Machine-learning estimates, not calculations

ML-r2SCAN+rVV10 predicts that Pm-3m YbIn(111) on Pbcn W2C(010) has a work of separation of 3.34 J/m².
ML-r2SCAN+rVV10 predicts that Cmc21 Bi2GeO5(100) on P21/m HfSe3(001) has a work of separation of 0.26 J/m².
ML-r2SCAN+rVV10 predicts that the CsCl-type HoMg(100)/cubic ZnS(110) interface (remark: this method failed a lab check: work of separation) has a work of separation of 2.12 J/m².
ML-r2SCAN+rVV10 gives the cubic ZnTe(110)/chalcopyrite CuAlTe2(110) interface a work of separation of 0.95 J/m².
ML-r2SCAN+rVV10 predicts that P-3m1 Ni2In3(10-10) on Fm-3m NaBr(100) (remark: this method failed a lab check: work of separation) has a work of separation of 0.4 J/m².
ML-r2SCAN+rVV10 predicts that the orthorhombic Na2PtO2(011)/hexagonal K3Bi(0001) interface has a work of separation of 0.7 J/m².
ML-r2SCAN+rVV10 gives the hexagonal LaCu2(10-11)/hexagonal MoS2(0001) interface (remark: this method failed a lab check: work of separation) a work of separation of 1.19 J/m².
ML-r2SCAN+rVV10 predicts that Pm-3m TbHg(110) on R-3m Cs2O(0001) (remark: this method failed a lab check: work of separation) has a work of separation of 0.42 J/m².
ML-r2SCAN+rVV10 predicts that Cmcm NbB(111) on Fd-3m YPt2(110) has a work of separation of 4.5 J/m².
ML-r2SCAN+rVV10 predicts that the orthorhombic PtGe2(010)/delafossite PtCoO2(01-12) interface has a work of separation of 1.93 J/m².
ML-r2SCAN+rVV10 predicts that P4/mmm TiAl(110) on F-43m GaAs(100) (remark: this method failed a lab check: work of separation) has a work of separation of 2.43 J/m².
ML-r2SCAN+rVV10 predicts that the cementite-type Cr3C(001)/hexagonal Ru(10-10) interface has a work of separation of 6.06 J/m².
ML-r2SCAN+rVV10 gives P63/mcm Hf5Ge3(0001) on I41md NbP(101) a work of separation of 3.57 J/m².
ML-r2SCAN+rVV10 gives the Ni(001)–4H-structured SiC(11−20) interface (remark: this method failed its lab check) a work of separation of 3.84 J/m².
ML-r2SCAN+rVV10 gives the hexagonal Si3N4(0001)/cubic C(111) interface a work of separation of 5.14 J/m².
ML-r2SCAN+rVV10 predicts that Pm-3m Ti3AlN(110) on Pnma Pt2Ge3(100) has a work of separation of 4.55 J/m².